Surrogate-model predictions

1. Y<sub>2</sub>Si<sub>2</sub>O<sub>7</sub>(111)/Pd(001) interface: ML-r2SCAN+rVV10 (remark: this method failed a lab check: a work of adhesion's change between two substrates) work of separation 0.99 J/m²
2. orthorhombic PrScO<sub>3</sub>(100) grown on cubic HfPdSn(110): ML-r2SCAN+rVV10 work of separation 1.87 J/m²
3. cubic VRh<sub>3</sub>(100) grown on cubic ScAl<sub>3</sub>(100): ML-r2SCAN+rVV10 work of separation 4.95 J/m²
4. Pm-3m ScRh3(100) on P6/mmm ScB2(11-20): ML-r2SCAN+rVV10 work of separation 4.88 J/m²
5. orthorhombic ZrPtGe(001) grown on orthorhombic Pd<sub>3</sub>Te<sub>2</sub>(110): ML-r2SCAN+rVV10 work of separation 3.18 J/m²
6. tetragonal Zr<sub>5</sub>Te<sub>4</sub>(110) grown on rhombohedral SrCN<sub>2</sub>(01-12): ML-r2SCAN+rVV10 (remark: this method failed a lab check: work of separation) work of separation 0.78 J/m²
7. cubic Fe(110) grown on cubic BaSnO<sub>3</sub>(110): ML-r2SCAN+rVV10 (remark: this method failed a lab check: work of separation) work of separation 2.63 J/m²
8. Pm-3m NdHg(110) on I4/mmm VNi3(101): ML-r2SCAN+rVV10 work of separation 3.4 J/m²
9. hexagonal NiSb(10-11) grown on tetragonal Sr<sub>2</sub>TiO<sub>4</sub>(001): ML-r2SCAN+rVV10 (remark: this method failed a lab check: work of separation) work of separation 1.15 J/m²
10. trigonal SiTe<sub>2</sub>(0001) grown on orthorhombic ScAlN<sub>2</sub>(010) [wurtzite (10-10)]: ML-r2SCAN+rVV10 (remark: this method failed a lab check: work of separation) work of separation 0.96 J/m²
11. Fm-3m Pt(111) on P-3m1 HfSe2(0001): ML-r2SCAN+rVV10 (remark: this method failed a lab check: work of separation) work of separation 1.01 J/m²
12. monoclinic Nb<sub>6</sub>C<sub>5</sub>(110) grown on rhombohedral Pt<sub>3</sub>Te<sub>4</sub>(0001): ML-r2SCAN+rVV10 work of separation 1.74 J/m²
13. hexagonal NdGa<sub>2</sub>(0001) grown on trigonal La<sub>2</sub>O<sub>2</sub>S(0001): ML-r2SCAN+rVV10 (remark: this method failed a lab check: work of separation) work of separation 1.78 J/m²
14. TaSi<sub>2</sub>(11−21)/Os(0001) interface: ML-r2SCAN+rVV10 (remark: this method has passed no lab check, and failed one on pairs that react) work of separation 5.09 J/m²
15. hexagonal Y<sub>5</sub>Si<sub>3</sub>(10-10) grown on tetragonal SrNb<sub>4</sub>O<sub>6</sub>(001): ML-r2SCAN+rVV10 work of separation 2.02 J/m²
16. Ccce AuSn4(010) on Pm-3m Ca3SnO(100): ML-r2SCAN+rVV10 (remark: this method failed a lab check: work of separation) work of separation 1.03 J/m²
17. orthorhombic AlTaO<sub>4</sub>(010) grown on trigonal Li<sub>2</sub>ZrF<sub>6</sub>(10-10): ML-r2SCAN+rVV10 work of separation 1.38 J/m²
18. tetragonal V<sub>5</sub>Si<sub>3</sub>(101) grown on tetragonal HfH<sub>2</sub>(101): ML-r2SCAN+rVV10 work of separation 3.21 J/m²
19. Pna21 BeSiN2(010) on P41212 TeO2(101): ML-r2SCAN+rVV10 work of separation 2.33 J/m²
20. cubic Na<sub>2</sub>Se(110) grown on tetragonal BaHI(001): ML-r2SCAN+rVV10 work of separation 0.31 J/m²
21. hexagonal NbAu<sub>2</sub>(10-10) grown on rhombohedral RbTbS<sub>2</sub>(10-14): ML-r2SCAN+rVV10 (remark: this method failed a lab check: work of separation) work of separation 1.99 J/m²
22. trigonal V<sub>6</sub>C<sub>5</sub>(0001) grown on hexagonal TaS<sub>2</sub>(0001): ML-r2SCAN+rVV10 work of separation 1.54 J/m²
23. cubic Th(100) grown on TaN(10-11) [P-6m2]: ML-r2SCAN+rVV10 work of separation 3.1 J/m²
24. TaN(11-20) [P-6m2] grown on cubic ScPd<sub>3</sub>(110): ML-r2SCAN+rVV10 work of separation 3.6 J/m²
25. hexagonal MoP(0001) grown on tetragonal ZnAl<sub>2</sub>Te<sub>4</sub>(100): ML-r2SCAN+rVV10 (remark: this method failed a lab check: work of separation) work of separation 2.06 J/m²
26. hexagonal MoP(10-10) grown on orthorhombic Nb<sub>3</sub>B<sub>4</sub>(001): ML-r2SCAN+rVV10 work of separation 5.05 J/m²
27. cubic PbSe(100) grown on rhombohedral Sb<sub>2</sub>Te<sub>3</sub>(0001): ML-r2SCAN+rVV10 work of separation 0.31 J/m²
28. rhombohedral Pd<sub>20</sub>Te<sub>7</sub>(11-20) grown on tetragonal MoO<sub>2</sub>(100): ML-r2SCAN+rVV10 work of separation 0.89 J/m²
29. P6/mmm SrAg5(11-21) on P-3m1 Cs2PtC2(11-20): ML-r2SCAN+rVV10 (remark: this method failed a lab check: work of separation) work of separation 0.84 J/m²
30. P63/mmc Nb2AlC(0001) on F-43m GaAs(111)A: ML-r2SCAN+rVV10 (remark: this method failed a lab check: work of separation) work of separation 2.89 J/m²
31. monoclinic GdTaO<sub>4</sub>(001) grown on tetragonal HfO<sub>2</sub>(100): ML-r2SCAN+rVV10 work of separation 1.79 J/m²
32. trigonal Te(10-10) grown on orthorhombic LaYO<sub>3</sub>(001): ML-r2SCAN+rVV10 work of separation 0.71 J/m²